Q: What does ML-r2SCAN give for Ga4Ca5 (space group C2/m, No. 12)?
A: The imaginary part of the interband dielectric function at 0.75 eV is 28.0.

Task: estimate the ML-r2SCAN+rVV10 and r2SCAN result for Ca3Sb2Se2S4 (space group R-3m).
Answer: effective mass of the electron polaron 0.384 m0

Q: What does ML-r2SCAN give for PtPd3Sr2Sb4 (space group P-4m2, No. 115)?
A: The imaginary dielectric function ε_2(633 nm) is 8.0.

Q: What does ML-r2SCAN give for KSbO3 (space group P-1)?
A: The elastic modulus is 60 GPa.